| crystal | space group | theory | remark | highest Γ-point phonon frequency [1/cm] |
|---|---|---|---|---|
| monoclinic K$_{2}$(H$_{6}$TeO$_{6}$)(SO$_{4}$) | C2/c, monoclinic | ML-r2SCAN | without LO-TO splitting | 3491 |
| monoclinic MnH₅Se₂N₉ | Cm, No. 8 | ML-r2SCAN+rVV10 | without LO-TO splitting | 3702 |
| triclinic SbSeS$_{5}$ | P1, triclinic | ML-r2SCAN | without LO-TO splitting | 487 |
| monoclinic TlPaVO$_{5}$ | C2/c, monoclinic | ML-r2SCAN | without LO-TO splitting | 827 |